Learned estimates of DFT results for materials that may not exist.

MnRh5Ir2 [I4/mmm] was studied in ML-r²SCAN, where its electrical resistivity times electron MFP equals 7.5 ×10⁻¹⁶ Ω m².
SrPt$_{3}$Ge$_{2}$ [P6/mmm] was studied in ML-r²SCAN, where its electrical resistivity times electron MFP equals 10.6 ×10⁻¹⁶ Ω m².
Ba5Y [Cmmm] was studied in ML-r²SCAN, where its electrical resistivity times electron MFP equals 47.1 ×10⁻¹⁶ Ω m².
Zr45Ta20Ir2Pt3 [P63/mmc] was studied in ML-r²SCAN, where its electrical resistivity times electron MFP equals 24.6 ×10⁻¹⁶ Ω m².
Mn2CoPt8 [C2/m] was studied in ML-r²SCAN, where its electrical resistivity times electron MFP equals 17.8 ×10⁻¹⁶ Ω m².
Ba$_{6}$Ga$_{15}$Cu$_{2}$Ag$_{14}$Ir$_{9}$ [I4/mmm] was studied in ML-r²SCAN, where its electrical resistivity times electron MFP equals 23.7 ×10⁻¹⁶ Ω m².
Pd2Bi3Cu3 [C2/m] was studied in ML-r²SCAN, where its electrical resistivity times electron MFP equals 16.2 ×10⁻¹⁶ Ω m².
HfRhGa [R3m] was studied in ML-r²SCAN, where its electrical resistivity times electron MFP equals 19.8 ×10⁻¹⁶ Ω m².
AlRhIn [Cmcm] was studied in ML-r²SCAN, where its electrical resistivity times electron MFP equals 16.5 ×10⁻¹⁶ Ω m².
Within ML-r²SCAN, TiMnZn10Ag4Au4 [P21/m] is found to have an electrical resistivity times electron MFP of 19.5 ×10⁻¹⁶ Ω m².
Within ML-r²SCAN, ordered Hf$_{1.5}$Ti$_{1.5}$As$_{2}$ [Fmmm] is found to have an electrical resistivity times electron MFP of 22.9 ×10⁻¹⁶ Ω m².
Y$_{2}$NbAg$_{3}$SnRu [C2/c] was studied in ML-r²SCAN, where its electrical resistivity times electron MFP equals 26.9 ×10⁻¹⁶ Ω m².
Within ML-r2SCAN+rVV10, Sb$_{2}$Se [Cmm2] is found to have an electrical resistivity times electron MFP of 16.1 ×10⁻¹⁶ Ω m².
Ba$_{3}$Gd$_{4}$Al$_{2}$Te$_{18}$Mo$_{18}$ [P-6] was studied in ML-r2SCAN+rVV10, where its electrical resistivity times electron MFP equals 114 ×10⁻¹⁶ Ω m².
Within ML-r²SCAN, Y3Pd4Al2 [C2/m] is found to have an electrical resistivity times electron MFP of 16.3 ×10⁻¹⁶ Ω m².
FePdAs$_{6}$ [Cmmm] was studied in ML-r²SCAN, where its electrical resistivity times electron MFP equals 175 ×10⁻¹⁶ Ω m².
Sn4InGa [P21/m] was studied in ML-r²SCAN, where its electrical resistivity times electron MFP equals 13.5 ×10⁻¹⁶ Ω m².
MnNi6Cu [Fm-3m] was studied in ML-r²SCAN, where its electrical resistivity times electron MFP equals 8.3 ×10⁻¹⁶ Ω m².
YSc$_{4}$Mg$_{5}$ [C2/m] was studied in ML-r²SCAN, where its electrical resistivity times electron MFP equals 19.1 ×10⁻¹⁶ Ω m².
Zr$_{6}$PdBi$_{2}$ [P-62m] was studied in ML-r²SCAN, where its electrical resistivity times electron MFP equals 19.6 ×10⁻¹⁶ Ω m².
Nb$_{3}$ZnN$_{2}$ [P6$_{3}$/mmc] was studied in ML-r²SCAN, where its electrical resistivity times electron MFP equals 17.8 ×10⁻¹⁶ Ω m².
Hf$_{4}$Ga$_{2}$AgRh [Imm2] was studied in ML-r²SCAN, where its electrical resistivity times electron MFP equals 19.5 ×10⁻¹⁶ Ω m².
Within ML-r²SCAN, Sc$_{3}$Zn$_{2}$Ge$_{3}$ [Cmcm] is found to have an electrical resistivity times electron MFP of 24.5 ×10⁻¹⁶ Ω m².
Within ML-r²SCAN, Sn$_{2}$Ge$_{2}$As$_{2}$PS [I4/mmm] is found to have an electrical resistivity times electron MFP of 13.1 ×10⁻¹⁶ Ω m².
Mg4Pt5Sr2 [C2/m] was studied in ML-r²SCAN, where its electrical resistivity times electron MFP equals 22.7 ×10⁻¹⁶ Ω m².
Ni$_{2}$ZnAu [Fm-3m] was studied in ML-r²SCAN, where its electrical resistivity times electron MFP equals 9.4 ×10⁻¹⁶ Ω m².
WIr5Cu2 [I4/mmm] was studied in ML-r²SCAN, where its electrical resistivity times electron MFP equals 10.6 ×10⁻¹⁶ Ω m².
Within ML-r²SCAN, SrAlGe [P6$_{3}$/mmc] is found to have an electrical resistivity times electron MFP of 25.3 ×10⁻¹⁶ Ω m².
Zr$_{5}$Zn$_{3}$Au$_{4}$ [I4/mmm] was studied in ML-r²SCAN, where its electrical resistivity times electron MFP equals 21.0 ×10⁻¹⁶ Ω m².
Within ML-r²SCAN, ScV$_{6}$C$_{3}$S$_{6}$ [P-3m1] is found to have an electrical resistivity times electron MFP of 35.8 ×10⁻¹⁶ Ω m².
MgVAu2 [Cccm] was studied in ML-r²SCAN, where its electrical resistivity times electron MFP equals 16.9 ×10⁻¹⁶ Ω m².
AgIn$_{2}$GeAs$_{4}$ [Pmma] was studied in ML-r2SCAN+rVV10, where its electrical resistivity times electron MFP equals 35.4 ×10⁻¹⁶ Ω m².